compound	space group	system	method	remark	result
Cs3V4O8(TeO3)2Br	Pnnm	-	ML-r2SCAN+U	-	hole mass 15.7 m_0
RbAgSe	I4/mmm	-	ML-r2SCAN	-	static ε_r 7.5
single-layer ZrS3 contacted by TiN(110)	-	-	ML-r2SCAN+rVV10 with HSE06 band edges	this method failed a lab check	n-type barrier height 0.20 eV
Zn6HfO8	I422	-	ML-r2SCAN	-	shear modulus of elasticity 54 GPa
PbRe2O8	P31m	-	ML-r2SCAN	-	CBM effective mass 3.6 m_0
MgGa7	Fm-3m	-	ML-r2SCAN	-	free-carrier plasma frequency 9.79 eV
KNb5O13	Pbcm	-	ML-r2SCAN	-	E_f -2.87 eV atom⁻¹
R-3m SrSn2As2(0001) on Pca21 ZrO2(110)	-	-	ML-r2SCAN+rVV10 with HSE06 band edges	this method failed a lab check	n-type barrier height 1.96 eV
Y2TiIn6SnTe12	P2/c	-	ML-HSE06	-	predicted band gap 0.03 eV
single-layer HfS2 contacted by Ag(100)	-	-	ML-r2SCAN+rVV10	-	ideal work of separation (unrelaxed) 0.78 J m⁻²
La2SiN3	C2/m	-	ML-r2SCAN, quasi-harmonic to first order	-	direction-averaged linear expansion coefficient α_L(300 K) computed with the r2SCAN functional 7.9 ppm/°C
RbCdBi	Pnma	(201) surface	ML-r2SCAN+rVV10	-	specific surface energy 0.39 J m⁻²